Surrogate-model predictions

Q: What does estimated r2SCAN+rVV10 give for a film of tetragonal TiAl3(001) on monoclinic NbAs2(20-1)?
A: The interfacial work of separation is 2.91 J/m^2.

Task: estimate the estimated r2SCAN+rVV10 result for Immm V3B4(001) on R-3m KSmS2(10-14) (remark: this method failed a lab check: work of separation).
Answer: interfacial work of separation 1.65 J/m^2

Q: What does estimated r2SCAN+rVV10 give for Im-3m Ta(110) on F-43m LiZnP(110) (remark: this method failed a lab check: work of separation)?
A: The interfacial work of separation is 2.64 J/m^2.

Task: estimate the estimated r2SCAN+rVV10 result for Fm-3m Au(111) on Pm-3m LuMg(111).
Answer: interfacial work of separation 3.62 J/m^2

Task: estimate the estimated r2SCAN+rVV10 result for Ag(001) on Si-ended Ti3SiC2(0001) (312 MAX structure) (remark: this method has passed no lab check, and failed one on pairs that react).
Answer: interfacial work of separation 2.25 J/m^2

Task: estimate the estimated r2SCAN+rVV10 result for a film of cubic YZn(110) on hexagonal Ti5Si3(10-10).
Answer: interfacial work of separation 3.07 J/m^2

Task: estimate the estimated r2SCAN+rVV10 result for a film of cubic Ca(100) on tetragonal NaMgAs(101) (remark: this method failed a lab check: work of separation).
Answer: interfacial work of separation 0.78 J/m^2

Task: estimate the estimated r2SCAN+rVV10 result for a film of Pu2C3-type Y2C3(100) on orthorhombic Sr2Sn(001) (remark: this method failed a lab check: work of separation).
Answer: interfacial work of separation 1.13 J/m^2

Q: What does estimated r2SCAN+rVV10 give for La(001) on B-ended W2B(001) (CuAl2 structure) (remark: this method has passed no lab check, and failed one on pairs that react)?
A: The interfacial work of separation is 3.09 J/m^2.

Task: estimate the estimated r2SCAN+rVV10 result for a film of cubic Si(110) on tetragonal MgSiAs2(100).
Answer: interfacial work of separation 1.67 J/m^2

Task: estimate the estimated r2SCAN+rVV10 result for a film of Pu2C3-type Y2C3(100) on β-Mo2N(100).
Answer: interfacial work of separation 2.17 J/m^2

Task: estimate the estimated r2SCAN+rVV10 result for a film of cubic ZrIr3(110) on cubic K2SiF6(110) (remark: this method failed a lab check: work of separation).
Answer: interfacial work of separation 0.6 J/m^2

Q: What does estimated r2SCAN+rVV10 give for a film of orthorhombic V2B3(010) on cation-ordered rock-salt Li3NbO4(100) (remark: this method failed a lab check: work of separation)?
A: The interfacial work of separation is 3.41 J/m^2.

Q: What does estimated r2SCAN+rVV10 give for a film of rhombohedral KSmS2(10-14) on orthorhombic BiInO3(110)?
A: The interfacial work of separation is 0.81 J/m^2.

Task: estimate the estimated r2SCAN+rVV10 result for V(110) on Cu2O(111) (cuprite structure) (remark: this method failed a lab check: a work of adhesion's change between two substrates).
Answer: interfacial work of separation 4.11 J/m^2

Task: estimate the estimated r2SCAN+rVV10 result for a film of monoclinic MoO2(10-1) on orthorhombic SrSn(010).
Answer: interfacial work of separation 1.46 J/m^2